Machine-learning estimates, not calculations

Fm-3m Au(110) on Cmc21 WP2(010) by ML-r2SCAN+rVV10 → work of interfacial separation 1.7 J/m2
δ-NbN(100) deposited on Xe(100) by ML-r2SCAN+rVV10 (remark: this method failed a lab check: work of separation) → work of interfacial separation 0.29 J/m2
TiN(001) on Al-ended AlB2(0001) (aluminium diboride structure) by ML-r2SCAN+rVV10 (remark: this method has passed no lab check, and failed one on pairs that react) → work of separation (WoS) 1.6 J/m2
NiGe(001) deposited on Si3Ge(110) [diamond structure (100)] by ML-r2SCAN+rVV10 (remark: this method failed a lab check: work of separation) → work of interfacial separation 2.6 J/m2
Ti5Si3(0001) deposited on ZrSi(001) by ML-r2SCAN+rVV10 → work of interfacial separation 2.87 J/m2
Cu2SnTe3(101) deposited on YOF(0001) by ML-r2SCAN+rVV10 (remark: this method failed a lab check: work of separation) → work of interfacial separation 0.26 J/m2
Ag(111)/CaWO4(001) interface by ML-r2SCAN+rVV10 (remark: this method failed a lab check: a work of adhesion's change between two substrates) → work of separation (WoS) 0.47 J/m2
Ag3Sn(001) deposited on Nb3B2(100) by ML-r2SCAN+rVV10 → work of interfacial separation 2.75 J/m2